# Estimates from a network trained on simulations for possibly hypothetical materials (not first-principles results)

Calculations on tetragonal tantalum sulfide TaS4 (P4/mcc, tetragonal) with ML-r²SCAN yield an electrical resistivity at 300 K of 71 μΩ·cm.

With ML-PBE0, we obtain for a W dopant on a Zr site (W_{Zr}) in monoclinic zirconium oxide ZrO2 (P2_1/c, monoclinic) (remark: further charges may be stable) a trap level Et − Ev (0/−) of 5.07 eV.

Calculations on rhombohedral manganese iron hafnium nitride MnFeHfN3 (R3m, rhombohedral) with ML-r²SCAN yield an estimated band gap of 0.04 eV.

Calculations on the Al0.4375In0.5625P/Ge interface, coherently strained to (001)-oriented Ge0.875Sn0.125 with ML-HSE06 + SOC (remark: this method failed a lab check) yield a conduction band offset of Ge with respect to In0.5625Al0.4375P of -0.34 eV.

With ML-r²SCAN, we obtain for tetragonal magnesium mercury tin phosphide MgHgSn2P4 (I-4, tetragonal) a r2SCAN electronic dielectric constant of 10.6.

With ML-r²SCAN, we obtain for the (150) face of orthorhombic strontium scandium nitride Sr2ScN (Cmcm, orthorhombic) a surface energy σ of 0.48 J/m^2.

With ML-r2SCAN+rVV10 with HSE06 band edges, we obtain for a film of SrNiF6 (11-20) on SrTiO3 (100), coincidence cell 3 a valence band offset of SrNiF6 with respect to SrTiO3 of -2.43 eV.

Calculations on migration of the Se interstitial in trigonal W8Se11S14 (P-3, trigonal) (ion charge: 1, path: the easiest) with ML-r2SCAN on a learned potential's paths yield a migration energy of 0.53 eV.

Calculations on cubic ScBa2AsO6 (Fm-3m, cubic) with ML-r²SCAN yield a me* of 0.58 mₑ.

Calculations on the (01-18) surface of CaCdTi2O6 (R-3) with an ML model of the study of adsorption in HSE06+D4 (starting from r2SCAN's structures) yield a HSE06-D4 Ead of F of 0.96 eV.

Calculations on monoclinic C3H10NO5P (P2_1/c, monoclinic) with ML-r2SCAN+rVV10 yield a ΔEf of -0.86 eV per atom.

With ML-RPBE, we obtain for the (211) surface of Co3Ni3Ge2 (P4/nbm) an adsorption energy of atomic sulfur at the GGA-RPBE level of -1.81 eV.

Calculations on CuNi2F6 (P42/mnm) with ML-r2SCAN+U yield a hole effective mass of 7.2 mₑ.

With ML-HSE06 on a learned potential's paths, we obtain for Pt diffusion via vacancies in monoclinic magnesium nickel platinum oxide MgNi3Pt2O8 (C2/c, monoclinic) (ion charge: 1, path: the easiest) a migration energy of 1.92 eV.

With ML-r²SCAN, we obtain for trigonal Sn-Ni-Al compound Sn2Ni3Al (P-3m1, trigonal) a compression modulus of 135 GPa.

With ML-r²SCAN, we obtain for MgSeO4 (Pna21) a r2SCAN electronic dielectric constant of 2.76.

Calculations on rhombohedral Th3MgAs2Ir2 (R-3m, rhombohedral) with ML-r²SCAN yield a rigidity modulus of 38.1 GPa.

With an ML model of a learned potential, we obtain for amorphous As37Ge19Se35Te9 a ρ_mass of 4.47 g/cm^3.

With ML-r²SCAN, we obtain for hexagonal Al5C3N (P6_3mc, hexagonal) an electronic dielectric constant of 6.49.

With ML-r2SCAN+rVV10, we obtain for trigonal MgSb4Te7 (P-3m1, trigonal) (temperature: 300) a r2SCAN-BTE orientationally averaged lattice thermal conductivity at 300 K in the isotopically pure limit of 1.25 W/mK.

Calculations on Ga(010) on B-ended ScB2(11−21) (aluminium diboride structure) with ML-r2SCAN+rVV10 (remark: this method failed a lab check) yield a reversible work per unit area to separate the interface into two free surfaces of 2.56 J/m^2.

Calculations on a film of Sb (0001) on Li2SiO3 (100) with ML-r2SCAN+rVV10 with HSE06 band edges yield a Schottky barrier to the conduction band of 4.39 eV.

Calculations on monoclinic lanthanum yttrium sulfide LaY4S5 (C2/m, monoclinic) with ML-r²SCAN yield a rigidity modulus of 48.0 GPa.

Calculations on the AlGaN2 (10-10)–YGa2 interface with ML-r²SCAN yield a specific interfacial energy of 1.01 J/m^2.